In place of calculations or measurements, all entries below give a machine-learned model's estimate of what the named method would yield. Some random noise has been added.

Method: estimated r²SCAN; property: relaxed work of adhesion; structure: Nb(110) in contact with Pb-terminated PbTiO$_{3}$(100) across an interface containing 12.2 atoms/nm² of fluorine (remark: not checked against measurements); value: 0.02 J/m^2.
What does estimated HSE give for the binding energy (positive if they attract) (between neutral defects) of Te on F's site next to interstitial Cl in CaF2 (Fm-3m)? about 2.0 eV.
The estimated r²SCAN interface segregation energy (lowest-energy interface site minus semiconductor bulk site) for gallium at a site normally held by Ge at the interface that Ge(001) forms with CaGe (remark: an idealized interface) is -0.4 eV.
Estimated r²SCAN predicts the interface segregation energy for substitutional beryllium on the Ge site at the interface that Ge(111) forms with TiCu$_{2}$Al (remark: an idealized interface) to be about -1.0 eV.
This section concerns hafnium at a site normally held by W and barium occupying one W site on neighbouring sites in WS$_{2}$ monolayer, whose neutral-pair binding energy (positive when the pair is more stable than its separate neutral parts) in estimated HSE is 0.8 eV.
In the estimated HSE description of a nearest-neighbor Li(i)–Ta(Sr) pair in tetragonal SrTiO3, the binding energy for neutral pair from neutral constituents (isolated defects minus complex) is about 1.1 eV.
The estimated HSE data give the binding energy E_b (neutral defects, positive if bound) for a substitutional As impurity at the Ge site neighboring a substitutional vanadium impurity at the Ge site in zinc-blende SiGe (F4̄3m, #216, ordered alloy) as 0.4 eV.
Note on a cadmium–lanthanum defect pair (Cd_Ga–La_In) in InGaZnO₄ (P2/m, monoclinic, atomically ordered alloy): complex binding energy for neutral pair from neutral constituents (positive if bound) with estimated HSE is 0.20 eV.
The estimated r²SCAN result for the bulk-to-interface segregation energy of substitutional indium at the NiSi$_{2}$/Ge(001) interface (remark: an idealized interface) is -0.7 eV.
